Estimates from a network trained on simulations for real and hypothetical materials (not simulated directly).

According to ML-r²SCAN+rVV10, 1L BiOBr supported on 1T-TaSe2 has an unrelaxed interfacial cleavage energy of 0.23 J m-2.
At the ML-r²SCAN+rVV10 level, 1L WSSe (Se side down) supported on ZrSiS shows an unrelaxed interfacial cleavage energy of 0.30 J m-2.
According to ML-r²SCAN+rVV10, 1L MoSe2 supported on W(110) has an unrelaxed interfacial cleavage energy of 1.52 J m-2.
According to ML-r²SCAN+rVV10, 1L GaTe supported on NbS2 has an unrelaxed interfacial cleavage energy of 0.29 J m-2.
According to ML-r²SCAN+rVV10, monolayer BiOCl on PdTe2 has an unrelaxed interfacial cleavage energy of 0.22 J m-2.
At the ML-r²SCAN+rVV10 level, 1L GeSe supported on CoSi2(111) shows an unrelaxed interfacial cleavage energy of 1.22 J m-2.
At the ML-r²SCAN+rVV10 level, 1L BiOBr supported on In(001) shows an unrelaxed interfacial cleavage energy of 0.29 J m-2.
According to ML-r²SCAN+rVV10, 1L PtSe2 supported on PdBi2 has an unrelaxed interfacial cleavage energy of 0.43 J m-2.
According to ML-r²SCAN+rVV10, monolayer PbI2 on RuO2(110) has an unrelaxed interfacial cleavage energy of 0.29 J m-2.
At the ML-r²SCAN+rVV10 level, 1L PbI2 supported on TaC(100) shows an unrelaxed interfacial cleavage energy of 0.36 J m-2.
At the ML-r²SCAN+rVV10 level, 1L arsenene supported on Ru(11-20) shows an unrelaxed interfacial cleavage energy of 4.71 J m-2.
According to ML-r²SCAN+rVV10, 1L HfSe2 supported on Ni(100) has an unrelaxed interfacial cleavage energy of 1.34 J m-2.